Machine-learning estimates, not calculations

ML-predicted HSE predicts that Sn on Hf's site next to interstitial H in monoclinic HfO2 (P21/c) (remark: shallow levels aren't counted) has a transition level (−/3−) above Ev of 4.81 eV.